compound & theory & remark & result \\
\hline
P-4m2 Ga2AsP(100) [zincblende (110)] on Amm2 BaTiO3(010) & ML-r²SCAN+rVV10 with HSE06 band edges & - & valence band lineup (Ga$_2$AsP measured from BaTiO$_3$) 3.46 eV \\
orthorhombic P$_2$O$_5$ (100) on hexagonal BaAl$_2$O$_4$ (0001) & ML-r²SCAN+rVV10 with HSE06 band edges & - & valence band lineup (P$_2$O$_5$ measured from BaAl$_2$O$_4$) -3.91 eV \\
F-43m GaP(110) on P63/mmc WSe2(0001) & ML-r²SCAN+rVV10 with HSE06 band edges & - & valence band lineup (GaP measured from WSe$_2$) -0.67 eV \\
trigonal CaZn$_2$As$_2$ (0001) on rhombohedral RbLuS$_2$ (0001) & ML-r²SCAN+rVV10 with HSE06 band edges & - & valence band lineup (CaZn$_2$As$_2$ measured from RbLuS$_2$) -0.68 eV \\
R-3m CdCN2(11-20) on Pm-3m Ca3BiN(100) & ML-r²SCAN+rVV10 with HSE06 band edges & - & valence band lineup (CdCN$_2$ measured from Ca$_3$BiN) -2.46 eV \\
C2/m Al2O3(100) on Fddd BaAu2P4(001) & ML-r²SCAN+rVV10 with HSE06 band edges & - & valence band lineup (Al$_2$O$_3$ measured from BaAu$_2$P$_4$) -3.12 eV \\
rhombohedral Ba$_2$PCl (10$\bar{1}$4) on tetragonal XeF$_2$ (101) & ML-r²SCAN+rVV10 with HSE06 band edges & - & valence band lineup (Ba$_2$PCl measured from XeF$_2$) 2.31 eV \\
hexagonal CdS (0001)B on orthorhombic SrBi$_2$Ta$_2$O$_9$ (100) & ML-r²SCAN+rVV10 with HSE06 band edges & - & valence band lineup (CdS measured from SrBi$_2$Ta$_2$O$_9$) 1.30 eV \\
Pm-3m Na3OCl(110) on P-3m1 Mg3Nb6O11(0001) & ML-r²SCAN+rVV10 with HSE06 band edges & - & valence band lineup (Na$_3$OCl measured from Mg$_3$Nb$_6$O$_{11}$) -2.53 eV \\
orthorhombic CsO (011) on tetragonal Rb$_2$CaH$_4$ (001) & ML-r²SCAN+rVV10 with HSE06 band edges & - & valence band lineup (CsO measured from Rb$_2$CaH$_4$) 2.09 eV \\
trigonal La$_2$O$_3$ (0001) on tetragonal CuBS$_2$ (101) & ML-r²SCAN+rVV10 with HSE06 band edges & - & valence band lineup (La$_2$O$_3$ measured from CuBS$_2$) -1.69 eV \\
trigonal Cs$_2$PtC$_2$ (10$\bar{1}$0) on tetragonal Ba$_2$ZrS$_4$ (001) & ML-r²SCAN+rVV10 with HSE06 band edges & - & valence band lineup (Cs$_2$PtC$_2$ measured from Ba$_2$ZrS$_4$) 1.78 eV \\
Fm-3m NaF(100) on Pn-3m SiC2N4(110) & ML-r²SCAN+rVV10 with HSE06 band edges & - & valence band lineup (NaF measured from SiC$_2$N$_4$) -1.03 eV \\
cubic NaBr (100) on hexagonal Si$_3$N$_4$ (10$\bar{1}$0) & ML-r²SCAN+rVV10 with HSE06 band edges & - & valence band lineup (NaBr measured from Si$_3$N$_4$) -0.77 eV \\
orthorhombic NdGaO$_3$ (100) on cubic RuSi (110) & ML-r²SCAN+rVV10 with HSE06 band edges & 4f levels left out & valence band lineup (NdGaO$_3$ measured from RuSi) -3.69 eV \\
tetragonal BaSrTi$_2$O$_6$ (110) [perovskite (100)] on tetragonal MgGeP$_2$ (001) & ML-r²SCAN+rVV10 with HSE06 band edges & - & valence band lineup (BaSrTi$_2$O$_6$ measured from MgGeP$_2$) -2.40 eV \\
orthorhombic ZrGeTe$_4$ (010) on tetragonal AgAlTe$_2$ (110) & ML-r²SCAN+rVV10 with HSE06 band edges & - & valence band lineup (ZrGeTe$_4$ measured from AgAlTe$_2$) 0.50 eV \\
tetragonal MgF$_2$ (110) on orthorhombic Ag$_2$GeS$_3$ (010) & ML-r²SCAN+rVV10 with HSE06 band edges & - & valence band lineup (MgF$_2$ measured from Ag$_2$GeS$_3$) -5.36 eV \\
P63/mmc Al5C3N(0001) on P4/nmm ThOS(001) & ML-r²SCAN+rVV10 with HSE06 band edges & - & valence band lineup (Al$_5$C$_3$N measured from ThOS) 1.53 eV \\
P42/mnm RuIn3(101) on Cm ScAl3N4(010) [wurtzite (11-20)] & ML-r²SCAN+rVV10 with HSE06 band edges & - & valence band lineup (RuIn$_3$ measured from ScAl$_3$N$_4$) 2.44 eV \\
cubic Sc$_2$O$_3$ (110) on orthorhombic GdScO$_3$ (100) & ML-r²SCAN+rVV10 with HSE06 band edges & 4f levels left out & valence band lineup (Sc$_2$O$_3$ measured from GdScO$_3$) 0.05 eV \\
rhombohedral AlF$_3$ (11$\bar{2}$0) on hexagonal MoTe$_2$ (0001) & ML-r²SCAN+rVV10 with HSE06 band edges & - & valence band lineup (AlF$_3$ measured from MoTe$_2$) -7.25 eV \\
tetragonal ZnGeP$_2$ (110) on tetragonal WO$_3$ (001) & ML-r²SCAN+rVV10 with HSE06 band edges & - & valence band lineup (ZnGeP$_2$ measured from WO$_3$) 1.93 eV \\
cubic MgSe$_2$ (100) on cubic ZnSe (100) & ML-r²SCAN+rVV10 with HSE06 band edges & - & valence band lineup (MgSe$_2$ measured from ZnSe) -0.12 eV \\
rhombohedral AlF$_3$ (01$\bar{1}$2) on orthorhombic Ge$_2$ON$_2$ (110) & ML-r²SCAN+rVV10 with HSE06 band edges & - & valence band lineup (AlF$_3$ measured from Ge$_2$ON$_2$) -3.69 eV \\
orthorhombic InGaN$_2$ (100) [wurtzite (11-20)] on tetragonal Ga$_2$Te$_5$ (101) & ML-r²SCAN+rVV10 with HSE06 band edges & - & valence band lineup (InGaN$_2$ measured from Ga$_2$Te$_5$) -0.75 eV \\
trigonal ThCu$_2$P$_2$ (0001) on tetragonal CuAlS$_2$ (110) & ML-r²SCAN+rVV10 with HSE06 band edges & - & valence band lineup (ThCu$_2$P$_2$ measured from CuAlS$_2$) 0.91 eV \\
trigonal HfS$_2$ (0001) on rhombohedral AgScO$_2$ (01$\bar{1}$2) & ML-r²SCAN+rVV10 with HSE06 band edges & - & valence band lineup (HfS$_2$ measured from AgScO$_2$) -0.66 eV \\
rhombohedral PrAlO$_3$ (01$\bar{1}$2) on monoclinic Nb$_2$O$_5$ (100) & ML-r²SCAN+rVV10 with HSE06 band edges & 4f levels left out & valence band lineup (PrAlO$_3$ measured from Nb$_2$O$_5$) 1.09 eV \\
cubic Si (110) on trigonal SnS$_2$ (0001), lattice match 2 & ML-r²SCAN+rVV10 with HSE06 band edges & - & valence band lineup (Si measured from SnS$_2$) 0.97 eV \\
tetragonal CaO$_2$ (001) on orthorhombic Al$_4$CO$_4$ (010) & ML-r²SCAN+rVV10 with HSE06 band edges & - & valence band lineup (CaO$_2$ measured from Al$_4$CO$_4$) 0.91 eV \\
P21/c La2SiO5(10-1) on F-43m InP(110) & ML-r²SCAN+rVV10 with HSE06 band edges & - & valence band lineup (La$_2$SiO$_5$ measured from InP) -2.47 eV \\